Compound; Method; Energy per unit interface area [J/m2]
α-Ga2O3(0001) contacted by PtAl2; ML-r2SCAN; -2.63